Surrogate-model predictions

Crystal; Space group; Case; Functional; Pairing energy for S_O^+6 + Be_i^+2 ⇌ (S_O-Be_i)^+8 (positive means attraction) [eV]
polar orthorhombic hafnium oxide; Pca21; nearest-neighbor Be_i–S_O pair; surrogate HSE; -1.68